RbNa2AgBr4 in Cmcm | ML-r²SCAN+rVV10 | estimated minimum direct band gap 3.42 eV